1. CsHgAlSe3 [P21/c], (011) surface: ML-r2SCAN meta-GGA ionization potential 4.9 eV